ML-r2SCAN with HSE06's shift gives melt-quenched amorphous Ge-Nb-Hf-Ta-O (cation ratio Ge:Nb:Hf:Ta = 61:20:12:7) (remark: a learned potential made the glass; this method failed a lab check) an estimated optical band gap (Tauc) of 4.75 eV. ML-hybrid DFT (HSE06) gives cubic rubidium molybdate in Fd-3m, #227 an estimated bandgap energy of 6.13 eV. ML-DFT (r2SCAN) predicts that a neutral vacancy on the O sublattice in monoclinic Sr4In2O7 in P2_1/c, #14 (oxygen-rich environment) has a defect formation enthalpy ΔHf of 3.62 eV. ML-r2SCAN+rVV10 predicts that Y(0001) on LiF(001) (remark: this method failed a lab check) has a work of separation of 0.37 J m-2. ML-DFT (r2SCAN) gives the (131) facet of monoclinic KLi3Si4O10 in C2/m, #12 an ionization energy of 5.93 eV. ML-DFT (r2SCAN) predicts that largely disordered Pb3Co on a-ZrO2 (remark: a learned potential made the glass) has a work of separation with slabs frozen at the interface geometry of 0.33 J m-2. ML-r2SCAN+U predicts that monoclinic Cd2FeTa2O8 in C2/c, #15 has a G of 43.1 GPa. ML-r2SCAN+rVV10 gives amorphous Ge oxide (remark: a learned potential made the glass) a Young's modulus E of 43.0 GPa.